Approximate values from a learned model (not calculations)

Q: What does ML-r2SCAN meta-GGA give for Nb6SbS (Pm-3)?
A: The reflectance (650 nm) is 60.4 %.

Task: estimate the ML-r2SCAN meta-GGA result for Au₅AgBa₆ (Immm).
Answer: reflectance (650 nm) 39.6 %

Q: What does ML-r2SCAN meta-GGA give for Ca6Rh5 (Immm)?
A: The reflectance (650 nm) is 59.0 %.

Q: What does ML-r2SCAN meta-GGA give for IrNb₄Ta₅ (P4/mmm)?
A: The reflectance (650 nm) is 64.5 %.